Machine-learning estimates, not calculations

formula	space group	case	functional	remark	result
β-Ga2O3	-	La_Ga substitution paired with a H_i interstitial	ML-predicted HSE06	shallow levels aren't counted	distance of the +2/+1 level below the conduction band 3.88 eV
HfSiO4	I41/amd	diffusing Al interstitials in the -1 charge state, zircon-type	surrogate HSE06	-	hopping barrier for long-range diffusion 1.06 eV
polar orthorhombic HfO2	-	+2 state of Cr atom at an interstitial site	ML-estimated HSE06	-	hopping barrier for long-range diffusion 2.82 eV
rutile TiO2	-	Mg substituting for Ti paired with Si replacing a Ti atom	ML-estimated HSE06	shallow levels aren't counted	transition level above valence band (0/-2) 0.56 eV